| formula | space group | functional | Young's modulus E [GPa] |
|---|---|---|---|
| Y3LaBiPd3 | P4/mmm | ML-r²SCAN | 66 |
| MnPdRhS4 | Imma | ML-r²SCAN | 69 |